SrGa2As2 [P2/m, #10], O(As) defect
functional: ML-r2SCAN with HSE06 band edges
remark: further charges may be stable
transition level above valence band (0/-1): 0.32 eV

chalcopyrite AgGaTe2, N(Te) defect
functional: ML-HSE06
remark: further charges may be stable
transition level above valence band (0/-1): 0.03 eV